At the ML-r2SCAN level, rhombohedral Ti2Ni3Ir2 (R3m, rhombohedral) shows a bare plasma frequency ωpl of 2.57 eV.
At the ML-r2SCAN+rVV10 level, the Pb(001)/TaB(111) interface (remark: this method failed a lab check) shows a W_sep of 1.73 J/m2.
At the ML-r2SCAN level, a dilute Mg solute in Sr (P63/mmc) shows an E_sol relative to the pure solute element of 0.31 eV.
At the ML-r2SCAN with hybrid band edges level, the GaN–a-Si0.7Nd0.3O1.13Ba0.48 interface (remark: a learned potential made the glass; this method failed a lab check; 4f levels left out) shows an electron tunneling barrier of 1.82 eV.
At the ML-HSE06 level, rhombohedral KYHgCdSeS3 (R3m, rhombohedral) shows an estimated bandgap of 1.92 eV.
At the ML-r2SCAN with HSE06 band edges level, a silicon vacancy (V_Si) in orthorhombic Ca4ZnSi2N6 (Fddd, orthorhombic) (remark: further charges may be stable) shows a (0/+) donor level above the valence band of 1.55 eV.
At the ML-r2SCAN+rVV10 with HSE06 band edges level, the orthorhombic CuTe(001)/ferroelectric orthorhombic ZrO2(100) interface (remark: this method failed a lab check) shows a ΦBn of 2.08 eV.
According to ML-r2SCAN, triclinic Sr4GdBiSb2O12 (P-1, triclinic) has an enthalpy of formation of -2.57 eV atom⁻¹.
At the ML-r2SCAN with HSE06 band edges level, ScGe/diamond(001) (remark: this method failed a lab check) shows a ΦBn of 4.04 eV.
At the ML-r2SCAN level, orthorhombic CaMgIr (Pnma, orthorhombic) shows a r2SCAN plasma frequency of 3.39 eV.
According to ML-r2SCAN+rVV10, single-layer ZrS3 on a PdTe2 electrode has a Wad (unrelaxed) of 0.29 J/m2.
At the ML-r2SCAN+rVV10 level, amorphous 73SiO2–19BaO–8CaO (mol%) (remark: a learned potential made the glass) shows an E-modulus of 58 GPa.
According to ML-r2SCAN, YSc2Te (Pnma) has an enthalpy of formation of -0.73 eV atom⁻¹.
According to ML-r2SCAN, hexagonal Ni7B3 (P63mc, hexagonal) has a bare plasma frequency ωpl of 3.00 eV.
According to ML-r2SCAN, AgHg2BS4 (I-4) has an ion-clamped dielectric constant of 8.7.
At the ML-r2SCAN with HSE06 band edges level, a chromium-for-scandium substitution (Cr_Sc) in hexagonal BaSc2O4 (P63, hexagonal) (remark: further charges may be stable) shows a (0/+) donor level above the valence band of 2.97 eV.
According to an ML model of a dielectric-dependent hybrid with spin–orbit coupling, the interface of La0.5Bi0.5InO3 with BaZrO3 on LaAl0.25Sc0.75O3(001) (remark: this method failed a lab check) has an Ec(BaZrO3) - Ec(La0.5Bi0.5InO3) of 0.13 eV.
At the ML-r2SCAN level, ZnSO4 (Pbcn) shows an electron band mass of 0.46 m0.
According to ML-RPBE, the (110) surface plane of cubic Fe3NiO4 (Fm-3m, cubic) has a RPBE adsorption energy of OH of -0.76 eV.
At the ML-r2SCAN level, Mo2Mn3Si (P63/mmc) shows an average linear thermal expansivity at T = 300 K of 8.4 ppm/°C.
At the ML-r2SCAN+rVV10 level, tetragonal Ba4PdSe2 (I-42d, tetragonal) shows a modulus of rigidity (G) of 14.6 GPa.
At the ML-r2SCAN+rVV10 level, amorphous Ta83Sb17 (density 1.951 g/cm³) (remark: a learned potential made the glass) shows an E-modulus of 124 GPa.
At the ML-r2SCAN with HSE06's shift level, amorphous Al58B28Si14 oxynitride with 5% N (remark: a learned potential made the glass; this method failed a lab check) shows an estimated Tauc-plot optical bandgap of 6.15 eV.
According to ML-HSE06 with spin–orbit coupling, the interface of GaSb with Hg0.625Cd0.375S0.875Se0.125 on ZnTe(001) (remark: this method failed a lab check) has an Ev(GaSb) - Ev(Hg0.625Cd0.375S0.875Se0.125) of 1.16 eV.
According to an ML model of the study of a defect (r2SCAN, against HSE06's band edges, with one trapped carrier's self-interaction removed), interstitial Mg in YScTe2Se2 (P-1) (remark: further charges may be stable) has an E_form (mid-gap Fermi level, growth conditions favoring the defect) of 1.58 eV.
According to ML-r2SCAN with HSE06's shift, amorphous Ta89Ti8Nb3 oxide (remark: a learned potential made the glass; this method failed a lab check) has an estimated Tauc-plot optical bandgap of 4.52 eV.
At the ML-r2SCAN+rVV10 level, the (110) surface of TaNbCr2B4C4 (Cm) shows a work function of 4.55 eV.
At the ML-r2SCAN+U level, monoclinic Li4AlCr3O8 (P2/m, monoclinic) shows a mh of 7.1 m0.
At the ML-r2SCAN level, YPtAgAu (F-43m) shows an estimated bandgap of 0.00 eV.
According to ML-r2SCAN+rVV10, averaged at 300 K, cubic Ba3Eu2B2Ir3O14 (Pm-3m, cubic) has an average hole effective mass of 6.3 m0.
At the ML-r2SCAN level, orthorhombic WPdSi (Pnma, orthorhombic) (remark: without LO-TO splitting) shows a maximum zone-center phonon frequency (no LO-TO splitting) of 438 cm⁻¹.
At the ML-r2SCAN+rVV10 level, amorphous La98Si2 oxide (remark: a learned potential made the glass) shows an E-modulus of 76 GPa.